1. Pm-3m MgPd(110) on Fd-3m Si(110): ML-r2SCAN+rVV10 (remark: this method failed a lab check) work of separation per unit area 2.6 J/m²
2. cubic cadmium sulfide (111)A/germanium(100): ML-r2SCAN+rVV10 (remark: this method failed a lab check) work of separation per unit area 1.2 J/m²
3. copper(100)/scandium trialuminide (100): ML-r2SCAN+rVV10 (remark: this method failed a lab check) work of separation per unit area 3.2 J/m²
4. potassium niobate (010)/silicon(111): ML-r2SCAN+rVV10 (remark: this method failed a lab check) work of separation per unit area 1.7 J/m²
5. P63/mmc AlTi4N3(0001) on I-42d AgInS2(101): ML-r2SCAN+rVV10 (remark: this method failed a lab check) work of separation per unit area 3.3 J/m²
6. Pt3Ge(211)/vanadium aluminum carbide (0001): ML-r2SCAN+rVV10 (remark: this method failed a lab check) work of separation per unit area 5.2 J/m²
7. lead zirconate (001)/SiGe(110): ML-r2SCAN+rVV10 (remark: this method failed a lab check) work of separation per unit area 1.3 J/m²
8. copper(110)/terbium vanadate (100): ML-r2SCAN+rVV10 (remark: this method failed a lab check) work of separation per unit area 0.9 J/m²
9. δ-NbN(100)/silicon triboride (100): ML-r2SCAN+rVV10 (remark: this method failed a lab check) work of separation per unit area 2.3 J/m²
10. HgCdTe2(100) [zincblende (110)]/CaAgAs(10-10): ML-r2SCAN+rVV10 (remark: this method failed a lab check) work of separation per unit area 1.1 J/m²
11. BaPd(010)/ruthenium(10-11), coincidence cell 3: ML-r2SCAN+rVV10 (remark: this method failed a lab check) work of separation per unit area 2.1 J/m²
12. Y4C5(110)/monoclinic zirconia(110): ML-r2SCAN+rVV10 (remark: this method failed a lab check) work of separation per unit area 1.6 J/m²